Estimated by a model fitted to DFT

formula & theory & remark & result \\
\hline
P4/mmm PdHg(101) on P-3m1 Pr2O3(01-11) & ML-estimated r2SCAN+rVV10 & this method failed a lab check: work of separation & separation work 0.99 J/m² \\
Im-3m Ta(110)/Fm-3m Tl₂PtCl₆(110) stack & ML-estimated r2SCAN+rVV10 & this method failed a lab check: work of separation & separation work 2.23 J/m² \\
film of cubic Fe(110) on monoclinic Ni$_{3}$Sn$_{4}$(20$\bar{1}$) & ML-estimated r2SCAN+rVV10 & - & separation work 3.43 J/m² \\
film of hexagonal Ti(10$\bar{1}$0) on tetragonal CuAl$_{2}$(110) & ML-estimated r2SCAN+rVV10 & - & separation work 3.87 J/m² \\
Cmme Pb2OClF(010) on Fm-3m Ba2MgWO6(100) & ML-estimated r2SCAN+rVV10 & - & separation work 0.52 J/m² \\
Fm-3m NbN(100) on P4/nmm BaHBr(001) & ML-estimated r2SCAN+rVV10 & this method failed a lab check: work of separation & separation work 0.57 J/m² \\
P63/mcm Ti5Si3(10-11) on Fm-3m K2Pt(110) & ML-estimated r2SCAN+rVV10 & this method failed a lab check: work of separation & separation work 1.69 J/m² \\
film of bcc Nb(110) on cubic TaC(100) & ML-estimated r2SCAN+rVV10 & - & separation work 3.81 J/m² \\
film of bcc Nb(110) on orthorhombic Ru$_{2}$Si(001) & ML-estimated r2SCAN+rVV10 & - & separation work 4.92 J/m² \\
film of hexagonal Ho(0001) on orthorhombic Cu$_{3}$Sn(100) & ML-estimated r2SCAN+rVV10 & - & separation work 2.77 J/m² \\
film of hexagonal Ti$_{3}$Se$_{4}$(10$\bar{1}$0) on 4H-CdBr$_{2}$(0001) [4H polytype] & ML-estimated r2SCAN+rVV10 & this method failed a lab check: work of separation & separation work 0.55 J/m² \\
R-3 MgPSe3(0001) on R-3m YOF(0001) & ML-estimated r2SCAN+rVV10 & - & separation work 0.37 J/m² \\
Au(001) in contact with MoSi-terminated Mo$_{3}$Si(001) & ML-estimated r2SCAN+rVV10 & this method has passed no lab check, and failed one on pairs that react & ideal work of separation (W$_{sep}$) 2.93 J/m² \\
film of cubic RbF(100) on cubic Na$_{2}$Se(111) & ML-estimated r2SCAN+rVV10 & - & separation work 0.42 J/m² \\
film of oP$_{10}$-CrB$_{4}$(100) on orthorhombic Co$_{2}$Si(100) & ML-estimated r2SCAN+rVV10 & - & separation work 5.81 J/m² \\
film of Td-WTe$_{2}$(001) on cubic NbO(100) & ML-estimated r2SCAN+rVV10 & - & separation work 1.41 J/m² \\